Estimates for ideal, clean interfaces

When NiSb(10-10)/TmMg(110) is calculated with ML-r2SCAN+rVV10, the work of interfacial separation is 2.8 J/m².